Estimates from a network trained on simulations (not calculations).

| compound | symmetry | case | method | oxygen adsorption energy calculated with the RPBE functional [eV] |
|---|---|---|---|---|
| Pd<sub>3</sub>Sn<sub>2</sub>F | Pnma | (031) slab | ML-RPBE | 1.26 |